Machine-learning estimates for known or invented materials (not first-principles results).

When NbRhNiIn in I-4m2 is calculated with ML-r²SCAN, the reflectance (550 nm) is 54.4 %. When CrSiIr4Pt2 in P4/mmm is calculated with ML-r²SCAN, the reflectance (550 nm) is 62.0 %. We ran ML-r²SCAN+rVV10 on La8Si3Te4S in R-3m and found that its reflectance (550 nm) is 28.8 %. We ran ML-r²SCAN on MgTi5 in P3m1 and found that its reflectance (550 nm) is 58.7 %. When PMgPdZn in F-43m is calculated with ML-r²SCAN, the reflectance (550 nm) is 34.8 %. We ran ML-r²SCAN on Ta2VFe3 in R-3m and found that its reflectance (550 nm) is 59.2 %. We ran ML-r²SCAN on Ca4Ag3Te6Ru2 in C2/m and found that its reflectance (550 nm) is 33.3 %. When Ca4Mn3AsRu3PtO24 in Cm is calculated with ML-r²SCAN, the reflectance (550 nm) is 23.5 %. We ran ML-r²SCAN on NiPt6In in P4/mmm and found that its reflectance (550 nm) is 66.4 %. We ran ML-r²SCAN on Mg3IrAl2Ga3 in P-62m and found that its reflectance (550 nm) is 61.5 %. When La8SbSe3S4 in R-3m is calculated with ML-r²SCAN+rVV10, the reflectance (550 nm) is 16.0 %. We ran ML-r²SCAN on Ti6AlAs2 in P-62m and found that its reflectance (550 nm) is 46.9 %.